Estimates from a network trained on simulations for known or invented materials (not calculations).

Task: estimate the ML-r²SCAN result for glassy Mg0.45Hf0.45Sr0.1O1.055N0.264 (remark: a learned potential made the glass).
Answer: dielectric constant κ (static) 15.9

Task: estimate the ML-r²SCAN result for VAl5Zn4 in P4/mmm.
Answer: bulk elastic modulus 98 GPa

Q: What does ML-r2SCAN+rVV10 give for glassy 86.4TiO2-10.8Al2O3-2.8P2O5 (mol%) (remark: a learned potential made the glass)?
A: The Young's modulus E is 123 GPa.

Task: estimate the ML-r2SCAN+rVV10 result for Ru(0001) bonded to Zr-terminated CaZrO3(010) (orthorhombic perovskite structure) (remark: this method failed a lab check).
Answer: work of separation W_sep 1.75 J m-2

Task: estimate the ML-r²SCAN result for glassy 35.1La2O3-41.9HfO2-23SrO (mol%) (remark: a learned potential made the glass).
Answer: dielectric constant κ (static) 21.5

Q: What does ML-r2SCAN+rVV10 with HSE06 band edges give for the Cs(110)/LaCuOS(001) contact, fit 2 (remark: this method failed a lab check)?
A: The electron barrier height is 1.11 eV.

Task: estimate the ML-r²SCAN result for Na2Gd2TiGe3O12 in P-1.
Answer: ΔHf -2.64 eV per atom

Q: What does ML-r²SCAN give for crystalline Pt3YN4 on amorphous HfSiO4 (remark: a learned potential made the glass)?
A: The ideal work of separation with unrelaxed surfaces is 1.39 J m-2.

Task: estimate the ML-r2SCAN+rVV10 with HSE06 band edges result for SrMg2As2(0001) on top of YCuS2(100), fit 2.
Answer: ΔEv (SrMg2As2 relative to YCuS2) 1.15 eV

Q: What does ML-r²SCAN give for glassy 29La2O3-51.6HfO2-19.4ZrO2 (mol%) (remark: a learned potential made the glass)?
A: The dielectric constant κ (static) is 22.7.

Task: estimate the ML-r2SCAN+rVV10 result for glassy Zr0.5Sr0.5O0.614N0.59 (remark: a learned potential made the glass).
Answer: mass per unit volume 4.79 g/cm^3

Q: What does ML-r2SCAN with HSE06 band edges give for Al on Zr's site in Zr2N2Se in P63/mmc (remark: further charges may be stable)?
A: The charge-state transition level (0/−1) referenced to the VBM is 0.00 eV.

Q: What does ML-r²SCAN give for ZnNiRhPd in F-43m?
A: The ħω_p is 4.95 eV.

Task: estimate the ML-r²SCAN result for a dilute Ba solute in Mo in Pm-3n.
Answer: E_sol relative to the pure solute element 6.35 eV

Q: What does ML-r2SCAN with HSE06 band edges give for Co replacing Sc in Sc2(CN2)3 in R-3c (remark: further charges may be stable)?
A: The charge-state transition level (0/−1) referenced to the VBM is 1.98 eV.

Task: estimate the ML-r2SCAN+rVV10 result for amorphous As25Bi17Sb7Se51 (remark: a learned potential made the glass).
Answer: mass per unit volume 5.31 g/cm^3

Task: estimate the ML-HSE06 + spin-orbit coupling result for the In0.125Ga0.875As0.125P0.875/ZnxMg1−xSe (x = 0.6875) heterojunction on ZnS0.875Te0.125(001) (remark: this method failed a lab check).
Answer: ΔEc (Zn0.6875Mg0.3125Se relative to In0.125Ga0.875As0.125P0.875) -0.14 eV

Q: What does ML-r²SCAN give for Fe10Pd5Pt12Au in Cmmm?
A: The bulk elastic modulus is 212 GPa.

Q: What does ML-r²SCAN give for YbBi2S4 in Pnma?
A: The mean linear CTE at 300 K is 16.6 10⁻⁶/K.

Q: What does ML-r²SCAN give for Sc2AlCo3Ge2Ir2 in Ima2?
A: The predicted bandgap is 0.00 eV.

Q: What does ML-r2SCAN+rVV10 give for C16H16BrGeO3 in P21?
A: The effective mass of electrons is 7.4 m₀.

Task: estimate the ML-r²SCAN result for a pair of Sc_Sr and Sr_Sc antisite defects in Sr3Sc2O6 in I4/mmm (charge: 0).
Answer: formation energy of a close antisite pair 2.32 eV

Task: estimate the ML-r²SCAN result for crystalline WYN2 on amorphous Al2O3 (remark: a learned potential made the glass).
Answer: ideal work of separation with unrelaxed surfaces 1.85 J m-2

Q: What does ML-r2SCAN+D3 give for glassy Ga27Sb25Al12Te36 (remark: a learned potential made the glass)?
A: The formation energy is -0.24 eV per atom.